# Approximate values from a learned model for materials that may not exist

Crystal; Space group; Theory; Result
LiMgN; F-43m; ML-HSE; ε_∞ 4.45
C16H16N4OS; P-1, No. 2; ML-r²SCAN; electronic dielectric permittivity ε_el (r2SCAN meta-GGA) 3.11
Au3 Nd1 O6; C2/c, No. 15; ML-HSE06, on the structure from HSEsol; ion-clamped dielectric constant from the HSE06 hybrid functional 5.45
Ge1 O6 Sb1 Y1; P-31c, No. 163; ML-r²SCAN; electronic dielectric permittivity ε_el (r2SCAN meta-GGA) 3.68